Estimates for ideal, clean interfaces

Formula & Method & Remark & Result \\
\hline
SrNbO$_3$(010)/scandium monosulfide (100) & surrogate r2SCAN+rVV10 & - & work of separation per unit area 1.71 J m⁻² \\
ruthenium aluminide (110)/hafnium carbide (110) (rock salt type) & surrogate r2SCAN+rVV10 & this method has passed no lab check, and failed one on pairs that react & interface separation energy 4.37 J m⁻² \\
copper(001)/cobalt disilicide (110) (fluorite type) & surrogate r2SCAN+rVV10 & this method has passed no lab check, and failed one on pairs that react & interface separation energy 3.26 J m⁻² \\
HoTl(110)/YGe(001) & surrogate r2SCAN+rVV10 & - & work of separation per unit area 1.8 J m⁻² \\
hexagonal cobalt(10$\bar{1}$1)/titanium aluminide (110) & surrogate r2SCAN+rVV10 & - & work of separation per unit area 4.19 J m⁻² \\
zirconium ditelluride (0001)/silver aluminum selenide (110) & surrogate r2SCAN+rVV10 & this method failed a lab check: work of separation & work of separation per unit area 0.21 J m⁻² \\
HfRu(111)/nickel titanate (0001) & surrogate r2SCAN+rVV10 & this method failed a lab check: work of separation & work of separation per unit area 2.42 J m⁻² \\
hexagonal zinc sulfide (0001)A [4H polytype]/cadmium chloride (0001) & surrogate r2SCAN+rVV10 & - & work of separation per unit area 0.21 J m⁻² \\
Im-3m Li(110) on Fm-3m SrCl2(111) & surrogate r2SCAN+rVV10 & this method failed a lab check: work of separation & work of separation per unit area 0.31 J m⁻² \\
platinum diarsenide (100)/holmium nitride (100) & surrogate r2SCAN+rVV10 & - & work of separation per unit area 1.08 J m⁻² \\
nickel antimonide (10$\bar{1}$0)/Na$_2$PtO$_2$(011) & surrogate r2SCAN+rVV10 & this method failed a lab check: work of separation & work of separation per unit area 0.81 J m⁻² \\
Ca(111) on O-ended PdCoO2(0001) (delafossite structure) & surrogate r2SCAN+rVV10 & this method has passed no lab check, and failed one on pairs that react & interface separation energy 5.27 J m⁻² \\
dysprosium dihydride (111)/silicon ditelluride (0001) & surrogate r2SCAN+rVV10 & - & work of separation per unit area 1.68 J m⁻² \\
radium(100)/dicobalt silicide (100) & surrogate r2SCAN+rVV10 & - & work of separation per unit area 1.91 J m⁻² \\
Bi$_3$Se$_4$(0001)/diiron boride (001) & surrogate r2SCAN+rVV10 & - & work of separation per unit area 2.44 J m⁻² \\
ruthenium diboride (001)/titanium dioxide (110) (P4$_2$/mnm) & surrogate r2SCAN+rVV10 & this method failed a lab check: work of separation & work of separation per unit area 1.23 J m⁻² \\
neodymium monoselenide (100)/BaNb$_4$O$_6$(100) & surrogate r2SCAN+rVV10 & - & work of separation per unit area 2.26 J m⁻² \\
I4/mcm TlInSe2(110) on Pnma LaGaO3(100) & surrogate r2SCAN+rVV10 & - & work of separation per unit area 1.01 J m⁻² \\
TbZn(110)/Hf$_5$Te$_4$(110) & surrogate r2SCAN+rVV10 & - & work of separation per unit area 1.59 J m⁻² \\
tantalum(111)/tungsten ditelluride (001) & surrogate r2SCAN+rVV10 & - & work of separation per unit area 1.68 J m⁻² \\
Pm-3m ErMg(100) on R-3m PdCoO2(01-12) & surrogate r2SCAN+rVV10 & - & work of separation per unit area 4.04 J m⁻² \\
iridium oxide (101)/Ta$_2$Te$_3$(20$\bar{1}$) & surrogate r2SCAN+rVV10 & - & work of separation per unit area 0.58 J m⁻² \\
nickel(111)/molybdenum dioxide (010) (tugarinovite type) & surrogate r2SCAN+rVV10 & this method has passed no lab check, and failed one on pairs that react & interface separation energy 1.85 J m⁻² \\
nickel monoboride (110)/Ni$_2$In$_3$(0001) & surrogate r2SCAN+rVV10 & - & work of separation per unit area 2.81 J m⁻² \\
holmium monotelluride (100)/rhenium(10$\bar{1}$1) & surrogate r2SCAN+rVV10 & - & work of separation per unit area 2.47 J m⁻² \\
nickel nitride (0001)/silver iodide (111)A & surrogate r2SCAN+rVV10 & this method failed a lab check: work of separation & work of separation per unit area 1.34 J m⁻² \\
tin(110)/iron monostannide (20$\bar{2}$1) & surrogate r2SCAN+rVV10 & - & work of separation per unit area 1.79 J m⁻² \\
Cu$_3$Au(100)/hafnium disilicide (010) & surrogate r2SCAN+rVV10 & - & work of separation per unit area 4.34 J m⁻² \\
TiAl(101) on Al-ended Ta2AlC(0001) (211 MAX structure) & surrogate r2SCAN+rVV10 & this method has passed no lab check, and failed one on pairs that react & interface separation energy 3.3 J m⁻² \\
Gd$_2$BiO$_2$(101)/thorium mononitride (100) & surrogate r2SCAN+rVV10 & - & work of separation per unit area 1.65 J m⁻² \\
Ta$_5$B$_6$(010)/PrCd(110) & surrogate r2SCAN+rVV10 & - & work of separation per unit area 3.22 J m⁻² \\
cuprous oxide (111)/RbDyO$_2$(0001) & surrogate r2SCAN+rVV10 & - & work of separation per unit area 0.55 J m⁻² \\